Estimated by a model fitted to DFT

Within ML-predicted HSE, Li on Hf's site next to Li on Hf's site in monoclinic HfO2 (space group P21/c) (remark: shallow levels aren't counted) is found to have an E(4-/3-) - E_VBM of 2.17 eV.